Estimates for ideal, clean interfaces

At the ML-estimated r²SCAN+rVV10 level, I4/mmm Ba2SnO4(001) on R-3m RbNdSe2(10-11) shows a separation work of 0.31 J/m².
According to ML-estimated r²SCAN+rVV10, Sb2Te (0001) [P-3m1] on top of BN (110) [F-43m] (remark: this method failed a lab check: work of separation) has a separation work of 0.4 J/m².
According to ML-estimated r²SCAN+rVV10, YSi2 (001) [I4_1/amd] on top of GaSb (100) [F-43m] (remark: this method failed a lab check: work of separation) has a separation work of 1.32 J/m².
According to ML-estimated r²SCAN+rVV10, CoSn2 (110) [I4/mcm] on top of LaAlO3 (10-14) [R-3c] (remark: this method failed a lab check: work of separation) has a separation work of 0.87 J/m².
At the ML-estimated r²SCAN+rVV10 level, ZrO2 (100) [Pca2_1] on top of HfO2 (001) [P4_2/nmc] shows a separation work of 2.64 J/m².
At the ML-estimated r²SCAN+rVV10 level, SnF3 (110) [Fm-3m] on top of AgInSe2 (110) [I-42d] shows a separation work of 0.33 J/m².
According to ML-estimated r²SCAN+rVV10, ZrGe2 (010) [Cmcm] on top of HoTl (111) [Pm-3m] has a separation work of 2.53 J/m².
At the ML-estimated r²SCAN+rVV10 level, CaPtF6 (11-20) [R-3] on top of Si3N4 (10-10) [P6_3/m] shows a separation work of 2.19 J/m².
At the ML-estimated r²SCAN+rVV10 level, SiTe2 (0001) [P-3m1] on top of PdGe (111) [Pnma] shows a separation work of 1.12 J/m².
At the ML-estimated r²SCAN+rVV10 level, NdSb (100) [Fm-3m] on top of MgCl2 (0001) [P-3m1] (remark: this method failed a lab check: work of separation) shows a separation work of 0.15 J/m².
According to ML-estimated r²SCAN+rVV10, Fd-3m NdPt2(111) on P212121 BaSiO3(001) (remark: this method failed a lab check: work of separation) has a separation work of 1.31 J/m².
At the ML-estimated r²SCAN+rVV10 level, MgAu (111) [Pm-3m] on top of HfN (100) [Fm-3m] shows a separation work of 1.72 J/m².
At the ML-estimated r²SCAN+rVV10 level, Cs (100) [Im-3m] on top of Zr5Te6 (10-11) [P-3m1] shows a separation work of 0.75 J/m².
At the ML-estimated r²SCAN+rVV10 level, LuRh2 (110) [Fd-3m] on top of Co (0001) [P6_3/mmc] shows a separation work of 3.55 J/m².
According to ML-estimated r²SCAN+rVV10, Zn (0001) [P6_3/mmc] on top of AlN (10-10) [P6_3mc] (remark: this method failed a lab check: work of separation) has a separation work of 1.45 J/m².
At the ML-estimated r²SCAN+rVV10 level, Pnma TiB(001) on R-3m NaRhO2(10-14) (remark: this method failed a lab check: work of separation) shows a separation work of 4.05 J/m².
According to ML-estimated r²SCAN+rVV10, SrSnO3 (001) [Pnma] on top of NdGaO3 (001) [Pnma] has a separation work of 3.09 J/m².
According to ML-estimated r²SCAN+rVV10, TiN (100) [Fm-3m] on top of BaAu2O4 (110) [I4_1/a] (remark: this method failed a lab check: work of separation) has a separation work of 1.98 J/m².
According to ML-estimated r²SCAN+rVV10, Ga2Te5 (101) [I4/m] on top of BiO2 (001) [C2/c] has a separation work of 1.32 J/m².
According to ML-estimated r²SCAN+rVV10, LaMg2 (100) [Fd-3m] on top of NaI (110) [Fm-3m] (remark: this method failed a lab check: work of separation) has a separation work of 0.52 J/m².
According to ML-estimated r²SCAN+rVV10, P42/mnm TaO2(110) on Fm-3m ScAs(100) has a separation work of 1.12 J/m².
At the ML-estimated r²SCAN+rVV10 level, Pt2Si (112) [I4/mmm] on top of Ba3In2O6 (001) [I4/mmm] (remark: this method failed a lab check: work of separation) shows a separation work of 1.35 J/m².
According to ML-estimated r²SCAN+rVV10, P63/mmc Sr(10-11) on Cmcm ScSi(010) has a separation work of 1.21 J/m².
According to ML-estimated r²SCAN+rVV10, an Ag (111) coating on VN (110) (remark: this method has passed no lab check, and failed one on pairs that react) has an ideal work of separation (W_sep) of 1.95 J/m².